ML estimates:

ML-r2SCAN+rVV10 and r2SCAN run on CrIn2GaS6 [R3c] finished: largest longitudinal e = 0.56 C/m²
ML-r2SCAN+U and HSE06 run on Na4NiTe2O [Cc] finished: largest longitudinal e = 0.42 C/m²
ML-r2SCAN+U and HSE06 run on PdMnCr2O6 [R3] finished: largest longitudinal e = 0.36 C/m²
ML-DFT (r2SCAN) run on Al5Si10Ag3P18Pd6 [I-43m] finished: largest longitudinal e = 0.26 C/m²
ML-r2SCAN+rVV10 and r2SCAN run on ZnGa2TeS3 [P1] finished: largest longitudinal e = 0.20 C/m²
ML-r2SCAN+U and HSE06 run on GdFe3(AlO3)4 [R32] finished: largest longitudinal e = 0.73 C/m²
ML-r2SCAN and HSE06 run on La4MnTl2Te6O2 [P63mc] finished: largest longitudinal e = 0.32 C/m²
ML-DFT (r2SCAN) run on MgP2 [Pna2_1] finished: largest longitudinal e = 0.13 C/m²
ML-DFT (r2SCAN) run on CaBi2ZrO6 [R3] finished: largest longitudinal e = 4.71 C/m²
ML-r2SCAN+U and HSE06 run on ZrCo4MoWO11 [P4_2nm] finished: largest longitudinal e = 0.66 C/m²
ML-DFT (r2SCAN) run on NaPN2 [I-42d] finished: largest longitudinal e = 1.07 C/m²
ML-DFT (r2SCAN) run on Si5O4N4 [Pmc21] finished: largest longitudinal e = 0.22 C/m²
ML-DFT (r2SCAN) run on Sr3Ta6Si4O26 [P-62m] finished: largest longitudinal e = 1.16 C/m²
ML-r2SCAN+rVV10 and r2SCAN run on Ag2ZnSiSe4 [Pc] finished: largest longitudinal e = 0.26 C/m²
ML-r2SCAN+U run on Mg2Te3O8 [P6_3mc] finished: largest longitudinal e = 0.73 C/m²
ML-r2SCAN+rVV10 and r2SCAN run on Mg2TeO [P222] finished: largest longitudinal e = 0.28 C/m²